Properties predicted by machine learning for materials that may not exist (not simulated directly):

ZnFeO₂ (#166) was studied in ML-r2SCAN+U and PBEsol+U, where its below-gap reflectance equals 0.176.
Within ML-r2SCAN and HSE06, Sr₂BeSi₂O₇ (#113) is found to have a below-gap reflectance of 0.0611.